Values estimated by a neural network for materials that may not exist:

ML-r²SCAN gives ScNiTi2 in P4/mmm, tetragonal an interband ε2 (0.5 eV) of 65.

ML-r²SCAN gives SnHf in P63/mmc, hexagonal an interband ε2 (0.5 eV) of 43.4.

ML-r²SCAN predicts that Ca3Ge3Al in C2/m, monoclinic has an interband ε2 (0.5 eV) of 22.9.

ML-r²SCAN gives Ti4WNi in P-3m1 an interband ε2 (0.5 eV) of 98.

ML-r²SCAN predicts that Ni5B3 in I4/mcm has an interband ε2 (0.5 eV) of 88.

ML-r²SCAN gives HfIn2Mg in P4mm, tetragonal an interband ε2 (0.5 eV) of 42.1.

ML-r²SCAN+rVV10 gives Pd2RhTe3 in Fm-3m an interband ε2 (0.5 eV) of 69.

ML-r²SCAN predicts that La4PtCu3 in Pm has an interband ε2 (0.5 eV) of 83.

ML-r²SCAN gives LaZn2Zr in P4/mmm, tetragonal an interband ε2 (0.5 eV) of 42.6.

ML-r²SCAN+rVV10 gives Ba6TeSe4 in Cmcm, orthorhombic an interband ε2 (0.5 eV) of 12.4.

ML-r²SCAN gives BaTeAu2In in I-4m2, tetragonal an interband ε2 (0.5 eV) of 23.3.

ML-r²SCAN gives Y4LiN3 in P63/mmc an interband ε2 (0.5 eV) of 25.3.

ML-r²SCAN predicts that Pd9Ga4Sc11 in Cmmm, orthorhombic has an interband ε2 (0.5 eV) of 87.

ML-r²SCAN gives Ca2O3Zn4Al in P-4m2, tetragonal an interband ε2 (0.5 eV) of 14.0.

ML-r²SCAN gives TaPt2Pd in P4/mmm an interband ε2 (0.5 eV) of 25.8.

ML-r²SCAN predicts that AuYAs2 in Pnma, orthorhombic has an interband ε2 (0.5 eV) of 16.6.

ML-r²SCAN+rVV10 predicts that Sn2BiTe3 in Immm, orthorhombic has an interband ε2 (0.5 eV) of 52.

ML-r²SCAN predicts that AlCu4Si in Cmcm, orthorhombic has an interband ε2 (0.5 eV) of 73.

ML-r²SCAN predicts that Y4GaMnS8 in F-43m, cubic has an interband ε2 (0.5 eV) of 4.9.

ML-r²SCAN predicts that LaP2 in P4/mmm, tetragonal has an interband ε2 (0.5 eV) of 12.4.

ML-r²SCAN gives LaOSb2 in Cm, monoclinic an interband ε2 (0.5 eV) of 14.9.

ML-r²SCAN gives Ca4Pd2N in I41/amd an interband ε2 (0.5 eV) of 18.5.

ML-r²SCAN gives Nb2TiC3 in Immm, orthorhombic an interband ε2 (0.5 eV) of 32.8.

ML-r²SCAN gives Zn2Ga3Y2 in C2/m, monoclinic an interband ε2 (0.5 eV) of 45.4.